Surrogate-model predictions

P21/c MoO2(10-1) on I4/mcm Mo5Ge3(101) / ML-r2SCAN+rVV10 / work of separation 2.53 J/m²
trigonal magnesium bromide (0001) on top of hexagonal silicon nitride (0001) / ML-r2SCAN+rVV10 / work of separation 0.28 J/m²
cubic cobalt monosilicide (111) on top of tetragonal dititanium nitride (210) / ML-r2SCAN+rVV10 / work of separation 4.37 J/m²
copper (001) on top of SrVO₃ (110) / ML-r2SCAN+rVV10 (remark: this method has passed no lab check, and failed one on pairs that react) / work of separation 1.15 J/m²
orthorhombic zirconium digermanide (010) on top of L12 VRh₃ (111) / ML-r2SCAN+rVV10 / work of separation 3.89 J/m²
cubic PtAl (100) on top of oP₁₀-CrB₄ (101) / ML-r2SCAN+rVV10 / work of separation 2.71 J/m²
hexagonal titanium (0001) on top of cubic MgPd (110) / ML-r2SCAN+rVV10 / work of separation 3.45 J/m²
monoclinic hafnium trisulfide (001) on top of tetragonal barium titanate (110) / ML-r2SCAN+rVV10 / work of separation 0.33 J/m²
orthorhombic platinum silicide (101) on top of tetragonal bismuth oxyselenide (101) / ML-r2SCAN+rVV10 (remark: this method failed a lab check: work of separation) / work of separation 0.93 J/m²
cubic Laves phase ScNi₂ (110) on top of hexagonal silicon nitride (10-10) / ML-r2SCAN+rVV10 (remark: this method failed a lab check: work of separation) / work of separation 3.35 J/m²
cubic TiRu (111) on top of cubic aluminum antimonide (111)B / ML-r2SCAN+rVV10 (remark: this method failed a lab check: work of separation) / work of separation 3.83 J/m²
CsCl-type PrHg (111) on top of cubic SrHg (111) / ML-r2SCAN+rVV10 / work of separation 2.01 J/m²
hexagonal molybdenum monocarbide (10-10) on top of cubic ceria (111) / ML-r2SCAN+rVV10 (remark: this method failed a lab check: work of separation) / work of separation 1.48 J/m²
orthorhombic strontium pyroniobate (010) on top of orthorhombic sodium pentasulfide (110) / ML-r2SCAN+rVV10 / work of separation 0.36 J/m²
indium (101) on top of yttrium disilicate (111) / ML-r2SCAN+rVV10 (remark: this method failed a lab check: a work of adhesion's change between two substrates) / work of separation 0.51 J/m²
cubic ZrIr₃ (100) on top of PbFCl-type barium hydride bromide (001) / ML-r2SCAN+rVV10 (remark: this method failed a lab check: work of separation) / work of separation 1 J/m²
cubic iridium (110) on top of foordite tin niobate (11-1) / ML-r2SCAN+rVV10 (remark: this method failed a lab check: work of separation) / work of separation 1.71 J/m²
Pnma CaTiO3(100) on R3m GeTe(11-20) / ML-r2SCAN+rVV10 / work of separation 0.51 J/m²
orthorhombic scandium monosilicide (001) on top of silica (001) [P4₁2₁2] / ML-r2SCAN+rVV10 (remark: this method failed a lab check: work of separation) / work of separation 1.93 J/m²
cubic Co₂MnSi (111) on top of hexagonal niobium disilicide (10-11) / ML-r2SCAN+rVV10 / work of separation 4.6 J/m²
P6/mmm NbAu2(10-11) on Cmcm CaTi2O4(001) / ML-r2SCAN+rVV10 / work of separation 2.38 J/m²
hafnium (0001) on top of brookite-type titanium dioxide (110) / ML-r2SCAN+rVV10 (remark: this method failed a lab check: a work of adhesion's change between two substrates) / work of separation 2.91 J/m²
orthorhombic Ti₉Se₂ (010) on top of cubic V₃Ge (100) / ML-r2SCAN+rVV10 / work of separation 3.04 J/m²
hexagonal potassium antimonide (10-10) on top of α-BaCu₂S₂ (100) / ML-r2SCAN+rVV10 / work of separation 1.1 J/m²
Fm-3m CoSi2(111) on Pnma BaBr2(001) / ML-r2SCAN+rVV10 (remark: this method failed a lab check: work of separation) / work of separation 0.47 J/m²
Pbcn FeAl3Si2(100) on Pa-3 PdAs2(100) / ML-r2SCAN+rVV10 / work of separation 1.67 J/m²
Pmmn Ag3Sn(001) on C2/c Bi2Ti4O11(100) / ML-r2SCAN+rVV10 (remark: this method failed a lab check: work of separation) / work of separation 0.31 J/m²
cubic YbHg (110) on top of orthorhombic disilicon dinitride oxide (110) / ML-r2SCAN+rVV10 (remark: this method failed a lab check: work of separation) / work of separation 2.34 J/m²
P6/mmm TaB2(10-11) on I4/mmm SrGa4(103) / ML-r2SCAN+rVV10 / work of separation 1.73 J/m²
α-Ga (111) on top of orthorhombic cesium peroxide (011) / ML-r2SCAN+rVV10 (remark: this method failed a lab check: work of separation) / work of separation 0.42 J/m²
tetragonal Cu₂HgSiTe₄ (001) on top of hexagonal molybdenum ditelluride (0001) / ML-r2SCAN+rVV10 / work of separation 0.33 J/m²
P-6m2 TaN(11-20) on C2/m ZnV2O6(10-1) / ML-r2SCAN+rVV10 (remark: this method failed a lab check: work of separation) / work of separation 2.53 J/m²